{"formula": "Cd (0001) in contact with Hf-ended SrHfO3 (101)", "xc": "ML-r2SCAN+rVV10 with HSE06 band edges", "φBn [eV]": 2.4}
{"formula": "Bi (01-12)–single-layer Bi2Te3 interface", "xc": "ML-r2SCAN+rVV10", "unrelaxed W_sep [J/m^2]": 0.3}
{"formula": "InAl4Sb5", "sg": "Imm2", "xc": "ML-r2SCAN+rVV10", "isotropic average of the lattice thermal conductivity tensor at 300 K without isotopic disorder (phonon Boltzmann equation, r2SCAN meta-GGA) [W/mK]": 20}
{"formula": "KMg3Ti7GeO16", "sg": "P1", "xc": "ML-r2SCAN+U", "bulk modulus B0 [GPa]": 103}
{"formula": "interface of GaAs1−xSbx (x = 0.9375) with In0.1875Al0.25Ga0.5625P, pseudomorphic on InP(001)", "xc": "ML-HSE06 + spin-orbit coupling", "remark": "this method failed a lab check", "valence band offset ΔEv (positive if lower in In0.1875Al0.25Ga0.5625P) [eV]": 1.1}
{"formula": "La2ErB12O24", "sg": "Pm", "xc": "ML-r2SCAN", "G [GPa]": 37}
{"formula": "BaGe2Bi2Pd4Au5 (110) surface", "sg": "Cmmm", "xc": "ML-PBEsol", "vacuum work function [eV]": 4.1}
{"formula": "Tl2Na4Co2O5", "sg": "R3", "xc": "ML-r2SCAN+rVV10", "bulk modulus B0 [GPa]": 43}
{"formula": "rhombohedral PtCoO2 (0001) contact to tetragonal Si3Ge (110) [diamond structure (100)]", "xc": "ML-r2SCAN+rVV10 with HSE06 band edges", "remark": "this method failed a lab check", "φBn [eV]": 0.4}
{"formula": "Cs2CaCe2CrCl12", "sg": "P2/c", "xc": "ML-HSE06", "estimated bandgap energy [eV]": 3.6}
{"formula": "Pm-3m MgPd(110) on Pn-3m Cu2O(111)", "xc": "ML-r2SCAN+rVV10 with HSE06 band edges", "remark": "this method failed a lab check", "φBn [eV]": 0.7}
{"formula": "tetragonal TaO2 (100) contact to rhombohedral LaAlO3 (01-12)", "xc": "ML-r2SCAN+rVV10 with HSE06 band edges", "remark": "this method failed a lab check", "φBn [eV]": 2.1}
{"formula": "Cs2KAcCl6", "sg": "P21/c", "xc": "ML-HSE06", "estimated bandgap energy [eV]": 6.8}
{"formula": "CsZr2(AsO4)3", "sg": "R-3c", "xc": "ML-r2SCAN", "static dielectric constant ε0": 11}
{"formula": "W(110) on Ga2O3(010) (β-gallia structure)", "xc": "ML-r2SCAN+rVV10 with HSE06 band edges", "φBn [eV]": 0.6}
{"formula": "Sc2SiS", "sg": "Cmcm", "case": "Sc–Si antisite pair, charge: 0", "xc": "ML-r2SCAN", "close anti-site pair energy [eV]": 5.1}
{"formula": "Er2Cr2C3", "sg": "C2/m", "case": "Cr–Er antisite pair, charge: 0", "xc": "ML-r2SCAN", "close anti-site pair energy [eV]": 3.6}
{"formula": "Ca8Mg3In21Ni4Ir4", "sg": "P2_1", "xc": "ML-r2SCAN", "bulk modulus B0 [GPa]": 67}
{"formula": "ZrNi2Ga deposited on GaP (001)", "xc": "ML-r2SCAN", "interfacial energy per unit area (γ_int) [J/m^2]": 0.3}
{"formula": "a-SiScO4/GaN interface", "xc": "ML-r2SCAN with hybrid band edges", "remark": "a learned potential made the glass; this method failed a lab check", "electron injection barrier [eV]": 3.0}
{"formula": "Pb2LuSbO6", "sg": "C2/c", "xc": "ML-r2SCAN", "static dielectric constant ε0": 50}
{"formula": "film of cubic GaSb (110) on hexagonal NbAu2 (10-11)", "xc": "ML-r2SCAN+rVV10", "remark": "this method failed a lab check", "ideal work of separation (W_sep) [J/m^2]": 1.8}
{"formula": "Hf2Zr4GaN6", "sg": "P-43m", "case": "neutral V_{N}, under nitrogen-rich conditions", "xc": "ML-r2SCAN", "ΔEf [eV]": 2.2}
{"formula": "RhPTe", "sg": "P2_13", "case": "F_{Te}", "xc": "ML-HSE06", "remark": "further charges may be stable", "(+/0) defect level above the top of the valence band [eV]": 1.1}